Machine-learning estimates, not calculations

{"compound": "bixbyite In₂O₃", "space_group": "Ia-3, #206", "system": "C–Cl complex (C_O–Clᵢ)", "method": "surrogate HSE06 hybrid DFT", "binding energy (positive if they attract) (C_O(+5) + Cl_i(+1) → C_O–Cl_i(+6)) [eV]": -1.34}
{"compound": "C", "space_group": "Fd-3m, #227", "system": "vacancy–Co complex (Vac_C–Coᵢ)", "method": "ML-predicted HSE06 hybrid DFT", "binding energy (positive if they attract) (v_C(0) + Co_i(+1) → v_C–Co_i(+1)) [eV]": 3.79}
{"compound": "w-AlN", "system": "Sn–Te complex (Sn_Al–Te_N)", "method": "surrogate HSE06 hybrid DFT", "binding energy (positive if they attract) (Sn_Al(-1) + Te_N(+1) → Sn_Al–Te_N(0)) [eV]": 1.36}
{"compound": "4H-SiC", "system": "Be–Ru complex (Be_C–Ru_Si)", "method": "ML-HSE06 hybrid DFT", "binding energy (positive if they attract) (Fermi level at the conduction band's bottom) [eV]": 0.09}
{"compound": "MgO", "space_group": "Fm-3m, #225", "system": "magnesium–oxygen divacancy (Vac_Mg–Vac_O)", "method": "estimated HSE06 hybrid DFT", "binding energy (positive if they attract) (Fermi level at the conduction band's bottom) [eV]": 0.02}
{"compound": "zinc blende SiGe", "system": "Au–Bi complex (Au_Si–Bi_Ge), chemically ordered alloy", "method": "estimated HSE06 hybrid DFT", "binding energy (positive if they attract) (Fermi level at the conduction band's bottom) [eV]": 0.97}
{"compound": "alpha-quartz GeO2", "space_group": "P3121", "system": "B on Ge's site next to I on O's site", "method": "estimated HSE06 hybrid DFT", "binding energy (positive if they attract) (B_Ge(+1) + I_O(+1) → B_Ge–I_O(+2)) [eV]": 2.53}
{"compound": "rhombohedral AlLaO₃", "system": "vacancy–Al complex (Vac_O–Alᵢ)", "method": "surrogate HSE06 hybrid DFT", "binding energy (positive if they attract) (v_O(0) + Al_i(+3) → v_O–Al_i(+3)) [eV]": 1.68}
{"compound": "ZnTe", "space_group": "F-43m, #216", "system": "Cl–H complex (Clᵢ–Hᵢ)", "method": "surrogate HSE06 hybrid DFT", "binding energy (positive if they attract) (between neutral defects) [eV]": 2.62}
{"compound": "cubic Sc₂O₃", "space_group": "Ia-3, #206", "system": "N–Ti complex (N_O–Ti_Sc)", "method": "surrogate HSE06 hybrid DFT", "binding energy (positive if they attract) (Fermi level at mid-gap) [eV]": 0.85}
{"compound": "2H-WS2", "space_group": "P63/mmc", "system": "Al on W's site next to C on S's site", "method": "estimated HSE06 hybrid DFT", "binding energy (positive if they attract) (Fermi level at the valence band's top) [eV]": 0.35}
{"compound": "tetragonal SrTiO3", "space_group": "I4/mcm", "system": "Re on Sr's site next to Sn on Sr's site", "method": "estimated HSE06 hybrid DFT", "binding energy (positive if they attract) (Re_Sr(0) + Sn_Sr(0) → Re_Sr–Sn_Sr(0)) [eV]": 0.27}
{"compound": "cuprite Cu₂O", "system": "La–N complex (La_Cu–N_O)", "method": "surrogate HSE06 hybrid DFT", "binding energy (positive if they attract) (between neutral defects) [eV]": 1.65}
{"compound": "θ-Al₂O₃", "space_group": "C2/m, #12", "system": "Ca–Ti complex (Ca_Al–Ti_Al)", "method": "estimated HSE06 hybrid DFT", "binding energy (positive if they attract) (Ca_Al(-1) + Ti_Al(0) → Ca_Al–Ti_Al(-1)) [eV]": 0.11}
{"compound": "alpha-quartz SiO2", "space_group": "P3221", "system": "Be on Si's site next to Na on Si's site", "method": "ML-predicted HSE06 hybrid DFT", "binding energy (positive if they attract) (Be_Si(-1) + Na_Si(-1) → Be_Si–Na_Si(-2)) [eV]": 1.68}
{"compound": "fluorite CeO₂", "system": "Li–vacancy complex (Li_Ce–Vac_Ce)", "method": "ML-HSE06 hybrid DFT", "binding energy (positive if they attract) (between neutral defects) [eV]": 1.46}
{"compound": "ZrSiO₄", "space_group": "I4₁/amd, #141", "system": "Sn–W complex (Sn_Zr–W_Zr)", "method": "ML-estimated HSE06 hybrid DFT", "binding energy (positive if they attract) (Sn_Zr(0) + W_Zr(+2) → Sn_Zr–W_Zr(+2)) [eV]": 0.05}
{"compound": "ZB GaAs", "system": "Li–Te complex (Li_Ga–Te_As)", "method": "estimated HSE06 hybrid DFT", "binding energy (positive if they attract) (Li_Ga(-2) + Te_As(+1) → Li_Ga–Te_As(-1)) [eV]": 0.98}
{"compound": "hexagonal BN", "system": "Mg–Re complex (Mg_B–Re_B)", "method": "ML-estimated HSE06 hybrid DFT", "binding energy (positive if they attract) (between neutral defects) [eV]": 3.12}
{"compound": "beta-Ga₂O₃", "system": "Al–C complex (Al_Ga–C_Ga)", "method": "surrogate HSE06 hybrid DFT", "binding energy (positive if they attract) (Fermi level at the host's own trapped hole's level) [eV]": 0.06}
{"compound": "ZnGaInO₄", "space_group": "P2/m, #10", "system": "Ge–Co complex (Ge_Zn–Coᵢ), chemically ordered alloy", "method": "surrogate HSE06 hybrid DFT", "binding energy (positive if they attract) (between neutral defects) [eV]": -0.57}
{"compound": "monoclinic ZrO₂", "system": "In–Si complex (In_Zr–Si_Zr)", "method": "estimated HSE06 hybrid DFT", "binding energy (positive if they attract) (In_Zr(-1) + Si_Zr(-1) → In_Zr–Si_Zr(-2)) [eV]": 0.12}
{"compound": "hexagonal GaN", "system": "F–N complex (Fᵢ–Nᵢ)", "method": "estimated HSE06 hybrid DFT", "binding energy (positive if they attract) (F_i(-1) + N_i(+1) → F_i–N_i(0)) [eV]": 1.08}
{"compound": "tetragonal rutile SnO₂", "system": "Cl–Sn complex (Clᵢ–Snᵢ)", "method": "ML-HSE06 hybrid DFT", "binding energy (positive if they attract) (Fermi level at the valence band's top) [eV]": -1.36}
{"compound": "zinc blende ZnSe", "space_group": "F-43m, #216", "system": "Nb–N complex (Nb_Zn–Nᵢ)", "method": "estimated HSE06 hybrid DFT", "binding energy (positive if they attract) (Nb_Zn(+1) + N_i(0) → Nb_Zn–N_i(+1)) [eV]": 0.46}
{"compound": "monoclinic HfO₂", "system": "Mg–Re complex (Mg_Hf–Re_Hf)", "method": "surrogate HSE06 hybrid DFT", "binding energy (positive if they attract) (Mg_Hf(-2) + Re_Hf(-1) → Mg_Hf–Re_Hf(-3)) [eV]": -0.27}
{"compound": "2H-WSe₂", "system": "O–Li complex (O_Se–Liᵢ)", "method": "ML-predicted HSE06 hybrid DFT", "binding energy (positive if they attract) (between neutral defects) [eV]": 0.01}
{"compound": "Si-I", "system": "Be–Co complex (Beᵢ–Coᵢ)", "method": "ML-estimated HSE06 hybrid DFT", "binding energy (positive if they attract) (between neutral defects) [eV]": 0.59}
{"compound": "CuAu-I ordered GaInAs₂", "space_group": "P-4m2, #115", "system": "C–Li complex (C_As–Li_Ga), chemically ordered alloy", "method": "estimated HSE06 hybrid DFT", "binding energy (positive if they attract) (C_As(-1) + Li_Ga(-1) → C_As–Li_Ga(-2)) [eV]": -0.1}
{"compound": "anatase TiO₂", "system": "F–Ni complex (F_O–Ni_Ti)", "method": "surrogate HSE06 hybrid DFT", "binding energy (positive if they attract) (between neutral defects) [eV]": 2.35}
{"compound": "hexagonal La₂O₃", "system": "Al–Co complex (Al_La–Coᵢ)", "method": "surrogate HSE06 hybrid DFT", "binding energy (positive if they attract) (Al_La(0) + Co_i(+1) → Al_La–Co_i(+1)) [eV]": 0.6}
{"compound": "wurtzite BeO", "system": "Cl–Ni complex (Cl_O–Niᵢ)", "method": "ML-HSE06 hybrid DFT", "binding energy (positive if they attract) (Cl_O(-1) + Ni_i(-2) → Cl_O–Ni_i(-3)) [eV]": 0.78}